A fitted model's guesses.

I-42d CuAlSe2(110) on P4/mmm TaRu(101) by ML-r2SCAN+rVV10 (remark: this method failed a lab check) → work of separation 2.19 J/m2
film of Pd4Se (001) [P-42_1c] on BN (0001) [P6_3/mmc], fit 2 by ML-r2SCAN+rVV10 (remark: this method failed a lab check) → work of separation 0.66 J/m2